Estimated by a model fitted to DFT

{"compound": "P-3m1 BaMg2P2 (0001)/R-3 SbI3 (0001)", "method": "ML-predicted r2SCAN+rVV10", "ideal work of separation (W_sep) [J/m²]": 0.44}
{"compound": "P6/mmm BaAg5 (10-10)/R-3m Sb (0001)", "method": "ML-predicted r2SCAN+rVV10", "ideal work of separation (W_sep) [J/m²]": 0.94}
{"compound": "Pnma Ru2Si (010)/P-62m TaN (11-20)", "method": "ML-predicted r2SCAN+rVV10", "ideal work of separation (W_sep) [J/m²]": 2.99}
{"compound": "P-62m Yb3Si5 (10-11)/P-3m1 CaMg2Bi2 (0001)", "method": "ML-predicted r2SCAN+rVV10", "remark": "this method failed a lab check: work of separation", "ideal work of separation (W_sep) [J/m²]": 1.19}
{"compound": "P-3m1 Ti2O(0001) on P63/mmc PtSn(10-11)", "method": "ML-predicted r2SCAN+rVV10", "ideal work of separation (W_sep) [J/m²]": 4.07}
{"compound": "La (001)/HfN (110) stack", "method": "ML-predicted r2SCAN+rVV10", "remark": "this method has passed no lab check, and failed one on pairs that react", "separation work [J/m²]": 2.96}
{"compound": "Fm-3m Ir (110)/P6_3mc MoN (10-11)", "method": "ML-predicted r2SCAN+rVV10", "ideal work of separation (W_sep) [J/m²]": 4.34}
{"compound": "P63/mmc NiAs(10-10) on Pm-3m PrMg(100)", "method": "ML-predicted r2SCAN+rVV10", "ideal work of separation (W_sep) [J/m²]": 2.94}
{"compound": "Fm-3m RbF(100) on P4/nmm CaHCl(001)", "method": "ML-predicted r2SCAN+rVV10", "ideal work of separation (W_sep) [J/m²]": 0.19}
{"compound": "R32 Ni3S2 (01-12)/I4/mcm Ta2B (001)", "method": "ML-predicted r2SCAN+rVV10", "ideal work of separation (W_sep) [J/m²]": 3.95}
{"compound": "Fm-3m Ag(110) on I4/mmm Tb2O2Te(102)", "method": "ML-predicted r2SCAN+rVV10", "remark": "this method failed a lab check: work of separation", "ideal work of separation (W_sep) [J/m²]": 0.98}
{"compound": "I-43d Y2C3 (100)/Fm-3m Pb (100)", "method": "ML-predicted r2SCAN+rVV10", "ideal work of separation (W_sep) [J/m²]": 1.35}
{"compound": "Pm-3m AuZn(111) on P3121 Se(10-10)", "method": "ML-predicted r2SCAN+rVV10", "remark": "this method failed a lab check: work of separation", "ideal work of separation (W_sep) [J/m²]": 1.02}
{"compound": "Fddd TiSi2 (111)/P4_2/mnm MgF2 (110)", "method": "ML-predicted r2SCAN+rVV10", "remark": "this method failed a lab check: work of separation", "ideal work of separation (W_sep) [J/m²]": 0.29}
{"compound": "Pm-3m ThRh3(100) on P4/nmm PbClF(001)", "method": "ML-predicted r2SCAN+rVV10", "remark": "this method failed a lab check: work of separation", "ideal work of separation (W_sep) [J/m²]": 1.16}
{"compound": "Ir(001) on HfSiO4(100) (zircon structure)", "method": "ML-predicted r2SCAN+rVV10", "remark": "this method failed a lab check: a work of adhesion's change between two substrates", "separation work [J/m²]": 1.12}
{"compound": "P4/nmm WO3 (001)/Pm-3m CsCl (110)", "method": "ML-predicted r2SCAN+rVV10", "ideal work of separation (W_sep) [J/m²]": 0.21}
{"compound": "Cmcm ZrGe2 (001)/Cmcm La3TaO7 (100)", "method": "ML-predicted r2SCAN+rVV10", "remark": "this method failed a lab check: work of separation", "ideal work of separation (W_sep) [J/m²]": 1.63}
{"compound": "P-3m1 Ta2C(0001) on Fm-3m Pd(110)", "method": "ML-predicted r2SCAN+rVV10", "ideal work of separation (W_sep) [J/m²]": 5.4}
{"compound": "Sr (111)/CaO (001) stack", "method": "ML-predicted r2SCAN+rVV10", "remark": "this method failed a lab check: a work of adhesion's change between two substrates", "separation work [J/m²]": 0.36}
{"compound": "P6_3/mmc Ti2InN (0001)/P2_1/c Co2Al9 (101)", "method": "ML-predicted r2SCAN+rVV10", "ideal work of separation (W_sep) [J/m²]": 4.13}
{"compound": "Mo(110) on MgAl2O4(001) (spinel structure)", "method": "ML-predicted r2SCAN+rVV10", "remark": "this method failed a lab check: a work of adhesion's change between two substrates", "separation work [J/m²]": 1.2}
{"compound": "I4_1/amd WB (001)/P-3m1 SrMg2Bi2 (10-11)", "method": "ML-predicted r2SCAN+rVV10", "remark": "this method failed a lab check: work of separation", "ideal work of separation (W_sep) [J/m²]": 1.18}
{"compound": "P6_3/mmc YCuO2 (11-20)/P6_3mc ZnO (10-10)", "method": "ML-predicted r2SCAN+rVV10", "ideal work of separation (W_sep) [J/m²]": 1.55}